ML estimates for possibly hypothetical materials (not first-principles results):

We ran an ML model of a learned potential on amorphous Y0.56Sr0.23Si0.13Ta0.08O1.53 and found that its ρ is 4.92 g/cm³. When amorphous LaSiOxNy (La:Si = 58:42, O:N = 61:39) is calculated with an ML model of a learned potential, the ρ is 5.16 g/cm³. We ran an ML model of a learned potential on amorphous As0.06Sb0.19Te0.54S0.21 and found that its ρ is 5.31 g/cm³. When amorphous Al0.38Si0.31La0.31O1.655 is calculated with an ML model of a learned potential, the ρ is 3.95 g/cm³. We ran an ML model of a learned potential on amorphous TaSiLaOxNy (Ta:Si:La = 37:33:30, O:N = 66:34) and found that its ρ is 6.09 g/cm³. When amorphous La53Si47 oxynitride with 27% N is calculated with an ML model of a learned potential, the ρ is 4.94 g/cm³. We ran an ML model of a learned potential on amorphous Ga33Te67 and found that its ρ is 5.21 g/cm³. When amorphous TaSiTiOxNy (Ta:Si:Ti = 65:26:9, O:N = 88:12) is calculated with an ML model of a learned potential, the ρ is 5.53 g/cm³. When amorphous Ge0.27As0.11Se0.62 is calculated with an ML model of a learned potential, the ρ is 4.08 g/cm³. When amorphous Si71Sc29 oxynitride with 32% N is calculated with an ML model of a learned potential, the ρ is 2.91 g/cm³. We ran an ML model of a learned potential on amorphous Ge0.14Si0.37Te0.35Se0.14 and found that its ρ is 4.12 g/cm³. When amorphous Ga0.23Ge0.29Te0.48 is calculated with an ML model of a learned potential, the ρ is 5.18 g/cm³. We ran an ML model of a learned potential on amorphous Sc42Y32Si26 oxynitride with 29% N and found that its ρ is 4.11 g/cm³. We ran an ML model of a learned potential on amorphous TaSiOxNy (Ta:Si = 66:34, O:N = 66:34) and found that its ρ is 5.96 g/cm³. We ran an ML model of a learned potential on amorphous Mg11As10Se79 and found that its ρ is 4.05 g/cm³. When amorphous Ge30Si22Se48 is calculated with an ML model of a learned potential, the ρ is 3.89 g/cm³. When amorphous Ge0.14As0.2Te0.51Se0.15 is calculated with an ML model of a learned potential, the ρ is 5.05 g/cm³. When amorphous As0.54Se0.46 is calculated with an ML model of a learned potential, the ρ is 4.29 g/cm³. We ran an ML model of a learned potential on amorphous Si71Al22Ta7 oxide and found that its ρ is 2.63 g/cm³. We ran an ML model of a learned potential on amorphous SiTaMgOxNy (Si:Ta:Mg = 83:11:6, O:N = 61:39) and found that its ρ is 3.37 g/cm³. When amorphous MgSiOxNy (Mg:Si = 64:36, O:N = 70:30) is calculated with an ML model of a learned potential, the ρ is 2.85 g/cm³. When amorphous Ge0.22As0.08Se0.7 is calculated with an ML model of a learned potential, the ρ is 3.95 g/cm³. We ran an ML model of a learned potential on amorphous TaScYOxNy (Ta:Sc:Y = 84:10:6, O:N = 85:15) and found that its ρ is 6.09 g/cm³. We ran an ML model of a learned potential on amorphous Si₀.₉La₀.₀₅Sc₀.₀₅Ox and found that its ρ is 2.42 g/cm³.